Surrogate-model predictions

monoclinic HfO2 [P21/c], C on O's site next to Mo on Hf's site | surrogate DFT-HSE06 (remark: shallow levels aren't counted) | transition level below conduction band (+6/+4) 3.77 eV
α-alumina [No. 167], Ge(Al)-Re(Al) pair | ML-estimated DFT-HSE06 | binding energy (positive if they attract) (Ge_Al(-1) + Re_Al(0) → Ge_Al–Re_Al(-1)) 0.6 eV